Estimates, from a fitted model

Columns: ML-estimated dielectric constant; ML-estimated thermal conductivity λ [W/(m K)]
Zn2CoWO6 (R3, No. 146): 18.9 2.57
CaNb2S6: 21.1 2.67
NiTeCl4: 6.3 1.57
SrSnGe3O9: 8.7 2.59
CuSeO2 (P21/c, No. 14): 7.8 1.91
ErVGaO6: 14.2 2.97
CeSi3N5: 12.3 9.9
KO4TaZn (P4322, No. 95): 11.2 1.83
MgSi2O5: 8.1 5.7
Li3TlFeP3O12: 9.0 2.63
BiO12Sr3Ta3: 52 1.18
Sr4Hg2PbCl6O5: 11.5 0.82
Bi6Ge2O13: 40.0 1.25
Ag10SnAs2O12: 10.8 1.10
Ba4NdB3O10 (Cm, No. 8): 12.3 1.44
Gd0.91Nd0.09AlO3: 19.0 5.1
M'-type TmTaO4: 16.4 3.07
Sm4Si3Sn3O18: 12.8 2.63
Ba3Ca2Ta4O15: 35.3 1.52
MnAsPO5 (P21/c, No. 14): 8.1 2.21
NdCa2NbO6 (C2/m, No. 12): 30.3 1.97
ZnZr0.98Ti0.02O3: 26.4 3.85
BaSn(CO3)3 (P-6c2, No. 188): 7.0 1.99
Ce0.98Y0.02O2: 23.7 10.6
PbSn0.67Ti0.33O3: 444 1.99
TbNiB5O10: 8.2 5.1
HoPS: 18.7 3.42
BaMnGa2Sb2P2: 17.7 3.92
HfCd2CuC8N14: 6.8 3.45
DyH2O2F: 11.3 2.15
KYO2: 11.9 6.6
Sr3La5Sb3Au2O21: 16.2 1.59